Estimates, from a fitted model

Columns: ML-estimated bandgap [eV]; ML-estimated shear modulus [gigapascals]; ML-estimated bulk modulus K [GPa]
Li<sub>2</sub>HgSiTe<sub>4</sub> 1.17 11.0 30
Sm3Bi(SO)3 1.83 39.4 80
LiPrMg<sub>2</sub>H<sub>7</sub> 2.71 39.5 49
Zn<sub>0.93</sub>Mg<sub>0.07</sub>O 3.39 43.7 140
Eu<sub>3</sub>PtO<sub>7</sub> 1.99 58 150
Na<sub>0.6</sub>Ag<sub>0.4</sub>Cl 4.39 11.0 30
Sc<sub>4</sub>S<sub>3</sub>N<sub>2</sub> 2.10 51 90
Si<sub>0.75</sub>Ti<sub>0.25</sub>O<sub>2</sub> 4.67 46.5 65